ML-hybrid DFT (HSE06) predicts that CaMg₂F₆ [P3] has an estimated energy gap of 9.59 eV. ML-DD-r2SCANH with spin-orbit coupling predicts that AgBiO3 [P63/m] has an estimated energy gap of 0.88 eV. ML-HSEsol gives Si₇CrSn₈Te₁₆ [P1] an estimated energy gap of 0.36 eV. ML-hybrid DFT (HSE06) predicts that NaPt [P2₁3] has an estimated energy gap of 0.00 eV. ML-hybrid DFT (HSE06) gives ordered Ti₂Si₀.₅Ge₀.₅O₆ [P2₁/c] an estimated energy gap of 3.60 eV. an ML model of an optimally tuned hybrid with spin-orbit coupling predicts that LaTiSbO₆ [P2/m] has an estimated energy gap of 5.21 eV. ML-G0W0 with spin-orbit coupling predicts that Ba₂LaGaTe₅ [Cmc2₁] has an estimated energy gap of 1.28 eV. ML-hybrid DFT (HSE06) gives Ti₂Ni₂AlBi [I4̄2d] an estimated energy gap of 0.69 eV. ML-hybrid DFT (HSE06) predicts that Al2PbMgO6 [R3] has an estimated energy gap of 3.25 eV. ML-hybrid DFT (HSE06) gives CsLu2CuTeSe3 [P3m1] an estimated energy gap of 1.49 eV. ML-hybrid DFT (HSE06) predicts that NaYbO₃ [P3̄1c] has an estimated energy gap of 3.76 eV. ML-hybrid DFT (HSE06) gives Sr2LaCu4O8 [Fmmm] an estimated energy gap of 0.00 eV.